Estimated by a model fitted to DFT

| Crystal | Theory | Remark | Work of separation [J/m²] |
|---|---|---|---|
| Pm-3m LaCd (100)/P-6m2 NbN (10-10) | ML-predicted r²SCAN+rVV10 | - | 2.9 |
| P42/mnm MoO2 (001)/P4/nmm AcOBr (001) | ML-predicted r²SCAN+rVV10 | this method failed a lab check: work of separation | 0.35 |
| Im-3m Cr (111)/F-43m BeTe (111)B | ML-predicted r²SCAN+rVV10 | this method failed a lab check: work of separation | 2.04 |
| I4/mmm TaNi2(001) on I4/mmm Sr3Ti2O7(001) | ML-predicted r²SCAN+rVV10 | this method failed a lab check: work of separation | 1.25 |
| I4/mmm TiGa3 (101)/Pmmn Cu3Sn (100) | ML-predicted r²SCAN+rVV10 | - | 2.48 |
| P-4m2 AlInAs2(112) [zincblende (110)] on Pm-3m KMgH3(110) | ML-predicted r²SCAN+rVV10 | - | 1.07 |
| Pm-3m Ni3Ge (111)/Pm-3m YB6 (111) | ML-predicted r²SCAN+rVV10 | - | 2.68 |
| P-3m1 MgBr2 (0001)/Pmn21 Cu2HgSiSe4 (010) | ML-predicted r²SCAN+rVV10 | - | 0.22 |
| R-3m PtCoO2 (01-12)/F-43m AlAs (110) | ML-predicted r²SCAN+rVV10 | this method failed a lab check: work of separation | 1.27 |
| P63mc CdSe (10-10)/R-3m Ge4As2Te7 (0001) | ML-predicted r²SCAN+rVV10 | - | 0.37 |
| Pnma Ni3B (001)/Cmmm Nb5B6 (010) | ML-predicted r²SCAN+rVV10 | - | 5.38 |
| Im-3m W (110)/Cmcm CsCuO (100) | ML-predicted r²SCAN+rVV10 | this method failed a lab check: work of separation | 1.33 |
| P63mc MoN (10-10)/C2/m Gd3BiO3 (100) | ML-predicted r²SCAN+rVV10 | this method failed a lab check: work of separation | 2.1 |
| Pmn21 Te2SO7 (010)/P4/nmm BiOBr (001) | ML-predicted r²SCAN+rVV10 | - | 0.12 |
| Nb (110)/Y2Si2O7 (110) interface | ML-predicted r²SCAN+rVV10 | this method failed a lab check: a work of adhesion's change between two substrates | 1.55 |
| Fddd TiSi2 (010)/R-3m LiCoO2 (0001) | ML-predicted r²SCAN+rVV10 | this method failed a lab check: work of separation | 0.69 |
| I4/mcm Cr5B3 (112)/Pnma TcP3 (100) | ML-predicted r²SCAN+rVV10 | this method failed a lab check: work of separation | 3.63 |
| P-3m1 CaMg2As2(10-11) on P4/nmm PbClF(001) | ML-predicted r²SCAN+rVV10 | - | 0.42 |
| P63/mmc Er(0001) on Pm-3m ErMg(111) | ML-predicted r²SCAN+rVV10 | - | 2.34 |
| P-3m1 ZrTe2 (0001)/R3m NiS (02-21) | ML-predicted r²SCAN+rVV10 | - | 0.46 |
| Pm-3m HfRu (100)/Fm-3m TaN (100) | ML-predicted r²SCAN+rVV10 | - | 5.18 |
| R-3m RbTmO2 (0001)/F-43m BAs (111)B | ML-predicted r²SCAN+rVV10 | - | 0.52 |
| Pnma Co2Si (100)/R-3m RbLuO2 (10-14) | ML-predicted r²SCAN+rVV10 | this method failed a lab check: work of separation | 1.69 |
| Sn(100) on Bi2O3(010) (bismite structure) | ML-predicted r²SCAN+rVV10 | this method failed a lab check: a work of adhesion's change between two substrates | 0.57 |